Within an ML model of a dielectric-dependent hybrid+SOC, the interface of PbGeO$_{3}$ with AgNbO$_{3}$, coherently strained to (001)-oriented NdGaO$_{3}$ (remark: this method failed a lab check) is found to have a conduction band offset E$_{c}$(AgNbO$_{3}$) − E$_{c}$(PbGeO$_{3}$) of 1.24 eV.
In2Ga3Sb3S3 [P31m] (temperature: 300) was studied in ML-r2SCAN, where its isotopically pure average lattice thermal conductivity at 300 K (r2SCAN, BTE) equals 5.9 W/m·K.
Within ML-r2SCAN, Ti-Bi glass (32 at.% Bi, balance Ti) (remark: a learned potential made the glass) is found to have a gravimetric density of 7.39 g/cm3.
Within ML-r2SCAN, SrGaB$_{3}$O$_{7}$ [Cmme, No. 67] (remark: without LO-TO splitting) is found to have a highest-frequency Γ mode without LO–TO splitting of 1218 cm-1.
Within ML-r2SCAN+rVV10 with HSE06 band edges, P63/mmc LaSeF(10-10) on Fd-3m Ge(100) is found to have a valence band offset E$_{v}$(LaSeF) − E$_{v}$(Ge) of -1.82 eV.
Within ML-HSE06, ScTh$_{3}$P$_{2}$O$_{3}$N [Imm2, No. 44] is found to have an estimated band gap E$_{g}$ of 1.22 eV.
NaVPdF7 [Pm-3m] was studied in ML-r2SCAN+rVV10, where its modulus of rigidity (G) equals 21.7 GPa.
Within ML-r2SCAN, a (1 0 3)-oriented surface of HfTaBi$_{2}$O [Imma, No. 74] is found to have a workfunction of 4.02 eV.
the Pd (111)/single-layer Bi$_{2}$Se$_{3}$ contact was studied in ML-r2SCAN+rVV10 with HSE06 band edges (remark: this method failed a lab check), where its electron Schottky barrier equals -0.49 eV.
Within ML-HSE06, the (11-20) surface of Sr3Al(SmO3)3 [R-3] (from the bulk band edges) (remark: 4f levels left out) is found to have an ionisation energy of 4.46 eV.
Within ML-HSE06, HgIn$_{2}$Te$_{4}$ [Fd$\bar{3}$m, No. 227] is found to have an estimated band gap E$_{g}$ of 0.12 eV.
Within ML-r2SCAN+rVV10, AuAsSe4 [P-1] (at 300 K) is found to have a lattice thermal conductivity κ$_{pure}$ of isotopically pure material of 1.36 W/m·K.
Within ML-r2SCAN, crystalline Hf$_{3}$TaC$_{4}$/ZrO$_{2}$, with 4.5 interfacial O atoms per nm² (remark: a learned potential made the glass; this method failed a lab check) is found to have an effective work function of the metal on the dielectric of 3.50 eV.
zinc tin gallium oxide glass (Sn/(Zn+Sn+Ga) = 0.27, Ga/(Zn+Sn+Ga) = 0.12) was studied in ML-r2SCAN+rVV10 (remark: a learned potential made the glass), where its gravimetric density equals 5.95 g/cm3.
Pnma GeSe(100) on Fd-3m ZnRh2O4(100) was studied in ML-r2SCAN+rVV10 with HSE06 band edges, where its valence band offset E$_{v}$(GeSe) − E$_{v}$(ZnRh$_{2}$O$_{4}$) equals 0.72 eV.
Si on Ga's site in Ga3AlN4 [Cm] was studied in ML-HSE06 (remark: further charges may be stable), where its (1+/0) donor level above the valence band equals 3.72 eV.
Within ML-r2SCAN, a (2 1 5)-oriented surface of NiRhAl$_{2}$ [P4/mmm, No. 123] is found to have a workfunction of 4.57 eV.
Within ML-r2SCAN+rVV10, amorphous W82N18 at 2.564 g/cm³ (remark: a learned potential made the glass) is found to have a formation energy of 0.42 eV/atom.
A (2 0 $\bar{1}$)-oriented surface of AlIn$_{3}$B$_{2}$O$_{9}$ [C2/m, No. 12] (from the bulk band edges) was studied in ML-r2SCAN, where its ionisation energy equals 7.53 eV.
The point defect Si$_{\mathrm{V}}$ in V$_{2}$O$_{3}$(SeO$_{4}$)$_{2}$ [C2/c, No. 15] was studied in ML-DD-RSH-CAM (remark: further charges may be stable), where its acceptor ionization energy (0/1-) equals 4.36 eV.
Within ML-HSE06+SOC, GaAs/Al0.75Ga0.25As0.625P0.375 on AlSb(110) (remark: this method failed a lab check) is found to have a valence band offset E$_{v}$(GaAs) − E$_{v}$(Al$_{0.75}$Ga$_{0.25}$As$_{0.625}$P$_{0.375}$) of 0.42 eV.
Y$_{16}$Zr$_{15}$TiO$_{56}$ [R$\bar{3}$m, No. 166] was studied in ML-r2SCAN, where its estimated band gap E$_{g}$ equals 3.19 eV.
Pb$_{6}$SiO$_{8}$ [F$\bar{4}$3m, No. 216] was studied in ML-r2SCANh, where its E$_{f}$ equals -1.57 eV/atom.
Within ML-r2SCAN, ScPd on GaAs (110) is found to have a specific interface energy γ$_{i}$ of 0.03 J/m2.